Values estimated by a neural network for materials that may not exist:

Task: estimate the ML-r2SCAN result for RhSb on top of Si(110), with segregated Ca.
Answer: interfacial energy γ -0.3 J/m²